Output of a DFT surrogate for known or invented materials (not calculations).

ZnSnAsP (space group I212121), N on P's site / ML-r²SCAN with HSE06 band edges (remark: further charges may be stable) / transition level above valence band (0/-1): 1.18 eV
Ba2NiTiO5 (space group P4/mmm, No. 123), O-site vacancy / ML-DD-RSH-CAM (remark: further charges may be stable) / transition level above valence band (0/-1): 3.68 eV
CsTaB2O6 (space group Pmn2_1, No. 31), O-site F / ML-HSE06 (remark: further charges may be stable) / transition level above valence band (0/-1): 4.72 eV
ScGaS2 (space group R-3m, No. 166), Ga-site Li / ML-HSE06 (remark: further charges may be stable) / transition level above valence band (0/-1): 0.16 eV
Sr2Ga2Mo2O11 (space group P2_1/c, No. 14), interstitial Mo / ML-r²SCAN with HSE06 band edges (remark: further charges may be stable) / transition level above valence band (0/-1): 4.10 eV
BaY2Si2O7F2 (space group P-1), N on O's site / ML-HSE06 (remark: further charges may be stable) / transition level above valence band (0/-1): 2.41 eV
ScGaAlN3 (space group Cc, No. 9), Al-site Mg / ML-r²SCAN with HSE06 band edges (remark: further charges may be stable) / transition level above valence band (0/-1): 0.70 eV
Zn4P6ON12 (space group I-43m), C on N's site / ML-HSE06 (remark: further charges may be stable) / transition level above valence band (0/-1): 2.29 eV
Pt2SnS6 (space group C2/m), In on Sn's site / ML-r²SCAN+rVV10 with HSE06 band edges (remark: further charges may be stable) / transition level above valence band (0/-1): 0.25 eV
Na3BSe3 (space group Pnma, No. 62), Na-site Ce / ML-r²SCAN with HSE06 band edges (remark: further charges may be stable) / transition level above valence band (0/-1): 2.75 eV
Ga2AlBSe4 (space group I-4, No. 82), Se-site N / ML-r²SCAN with HSE06 band edges (remark: further charges may be stable) / transition level above valence band (0/-1): 0.16 eV
MgS (space group P6_3mc, No. 186), S on the Mg site / ML-HSE06 (remark: further charges may be stable) / transition level above valence band (0/-1): 2.56 eV